Formula	Method	Remark	Result
amorphous S47As34Ga19	ML-HSE06 hybrid DFT	a learned potential made the glass	predicted gap without tail states 2.19 eV
amorphous La75Si16Ti9 oxide	ML-HSE06 hybrid DFT	a learned potential made the glass	predicted gap with tail states 4.97 eV
amorphous Te70Ge23Ga7	ML-r2SCAN+D3	a learned potential made the glass	predicted gap without tail states 0.93 eV
amorphous S37Sb30As21Al9Te3	ML-r2SCAN+D3	a learned potential made the glass	predicted gap without tail states 1.42 eV
amorphous Sr0.6Si0.4O1.02N0.25	ML-r2SCAN meta-GGA	a learned potential made the glass	predicted gap with tail states 2.79 eV
amorphous Ga78Ge14Sb8	ML-HSE06 hybrid DFT	a learned potential made the glass	predicted gap without tail states 1.75 eV
amorphous Y0.47Si0.44Ti0.09O0.94N0.55	ML-HSE06 hybrid DFT	a learned potential made the glass	predicted gap with tail states 3.57 eV
amorphous Ge34Se30S24Te12	ML-HSE06 hybrid DFT	a learned potential made the glass	predicted gap without tail states 2.06 eV
amorphous Sb16Se84	ML-HSE06 hybrid DFT	a learned potential made the glass	predicted gap without tail states 1.65 eV
amorphous TeO2-La2O3-Y2O3 (molar ratio 63:29.5:7.5)	ML-HSE06 hybrid DFT	a learned potential made the glass	predicted gap with tail states 4.02 eV
amorphous Al38Mg37Si19Ti6 oxide	ML-HSE06 hybrid DFT	a learned potential made the glass	predicted gap with tail states 4.77 eV
amorphous Ti68Ga19Al13 oxide	ML-r2SCAN meta-GGA	a learned potential made the glass	predicted gap with tail states 2.90 eV